Compound & Space group & Method & Shear modulus [GPa] \\
\hline
Ag$_{4}$Sn$_{3}$Se$_{8}$ & R$\bar{3}$m, no. 166 & ML-r2SCAN+rVV10 & 14.9 \\
ZrCu$_{4}$In & F$\bar{4}$3m, no. 216 & ML-DFT-r2SCAN & 56 \\
CaCu4Au8 & I4/mmm & ML-DFT-r2SCAN & 28.5 \\
La4YGaN6 & C2/c & ML-r2SCAN+rVV10 & 65 \\
Nb$_{5}$Si$_{3}$S & P6$_{3}$/mcm, no. 193 & ML-DFT-r2SCAN & 111 \\
Ba3Pd2In4 & C2/m & ML-r2SCAN+rVV10 & 14.2 \\
HfZr$_{2}$O$_{6}$ & P4$_{2}$/mnm, no. 136 & ML-DFT-r2SCAN & 101 \\
Sn4AsS2Cl & C2 & ML-r2SCAN+rVV10 & 15.3 \\
BaCaMgAs$_{2}$ & P$\bar{1}$, no. 2 & ML-DFT-r2SCAN & 25.6 \\
In$_{12}$SbAs$_{9}$P$_{2}$ & P3, no. 143 & ML-DFT-r2SCAN & 29.5 \\
ordered Zr$_{1.5}$Ti$_{1.5}$Zn & P$\bar{3}$, no. 147 & ML-DFT-r2SCAN & 43.2 \\
In$_{3}$Ga$_{4}$Sn$_{2}$ & P$\bar{1}$, no. 2 & ML-DFT-r2SCAN & 10.0 \\